Properties predicted by machine learning for real and hypothetical materials (not simulated directly)

[ML-r2SCAN meta-GGA] Ag₂HgSiS₄ [I4̄, tetragonal], single Ag ↔ Hg site swap, charge: 0: formation energy of a close antisite pair = 0.26 eV
[ML-HSE06, on the structure from r2SCAN] MgAl₄As₄S [R3m, rhombohedral]: ε∞ (HSE06) = 6.96